Surrogate-model predictions for real and hypothetical materials (not calculations):

Calculations on the LiYF4 (112)–Os (0001) interface with ML-r2SCAN+rVV10 with HSE06 band edges yield an electron barrier height of 4.47 eV.
Calculations on O vacancy in C15H13N3O4 (space group P21) with ML-r2SCAN with HSE06 band edges (remark: further charges may be stable) yield a (0/-) CTL above the VBM of 2.84 eV.
With ML-r2SCAN+rVV10, we obtain for hexagonal ScB2 (10-11) on a tetragonal Ta2Ni (110) substrate (remark: this method failed a lab check) a work per unit area to separate the interface into two free surfaces of 4.43 J m-2.
Calculations on triclinic O2 Sm1 (space group P1) with ML-r2SCAN+rVV10 yield a rigidity modulus of 60 GPa.
Calculations on Sc5Ti3Nb7C6N10 (space group P21/m) with ML-DFT (r2SCAN) yield a ρ(300 K) of 56 μΩ cm.
Calculations on monoclinic Al1 Li4 Sc1 Se7 Si3 (space group C2/c) with ML-HSE06+D3 yield a predicted band-gap energy of 1.39 eV.
Calculations on tetragonal Mn8 N6 O3 Ta4 (space group I-42m) with ML-DFT (r2SCAN) yield a predicted band-gap energy of 0.00 eV.
With ML-DFT (r2SCAN), we obtain for a-Si0.72Mg0.2La0.08O0.917N0.562 (remark: a learned potential made the glass) a predicted electronic gap counting tail states of 3.31 eV.